Estimates from a network trained on simulations for materials that may not exist (not first-principles results)

With ML-r2SCAN+D3, we obtain for As₃₈Se₄₆S₁₆ glass (at.%) (remark: a learned potential made the glass) a formation energy of -0.03 eV/atom. Calculations on the Ir₃Si (001) surface (Pmmn, No. 59) with ML-r2SCAN yield a surface energy of 2.24 J/m². With an ML model of the study of adsorption in HSE06+D4 (starting from r2SCAN+rVV10's structures), we obtain for the Bi₂P₂Te₃S₃ (112̄0) surface (R3m, No. 160) an adsorption energy of S by HSE06+D4 of -0.34 eV. With ML-PBEsol, we obtain for Co₂CrGe Heusler alloy a shear modulus of 86 GPa. With ML-r2SCAN, we obtain for Zn2In2O5 (P63/mmc) an electronic permittivity of 4.33. With ML-r2SCAN+rVV10, we obtain for amorphous Hf58Y42 oxide (remark: a learned potential made the glass) a formation energy of -3.77 eV/atom. Calculations on SrP₇ (P2₁/c, No. 14) with ML-r2SCAN yield a hole mass of 1.44 m_e. With ML-r2SCAN+rVV10, we obtain for TaAl6Cd6GaO19 (Pbcn) a formation energy of -2.49 eV per atom. Calculations on Ge₅₄Se₄₆ glass (at.%) with ML-r2SCAN+D3 (remark: a learned potential made the glass) yield a formation energy of -0.09 eV/atom. Calculations on As₆₂Te₂₉Se₉ glass (at.%) with ML-r2SCAN with HSE06's shift (remark: a learned potential made the glass; this method failed a lab check) yield an estimated Tauc gap of 0.76 eV. With ML-r2SCAN+rVV10, we obtain for amorphous P57H43 at 1.848 g/cm³ (remark: a learned potential made the glass) a formation energy of 0.11 eV/atom. Calculations on (Al₂O₃)₀.₃₇₆(Ta₂O₅)₀.₃₃₃(ZrO₂)₀.₂₉₁ glass with ML-r2SCAN+rVV10 (remark: a learned potential made the glass) yield a density of 5.85 g/cm³. With ML-r2SCAN, we obtain for RuBa/SiO₂ (remark: a learned potential made the glass) a unrelaxed work of separation of 2.04 J/m². With ML-r2SCAN, we obtain for the Al₇Co (110) surface (Im3̄m, No. 229) an adsorption energy of O by r2SCAN of -1.98 eV. Calculations on PdAuGe2 (P-3m1) with ML-r2SCAN yield a formation energy of -0.13 eV per atom. With ML-HSE06, we obtain for Cs₆CaHf₃S₉O₃₈ (P1̄, No. 2) an estimated band gap of 6.86 eV.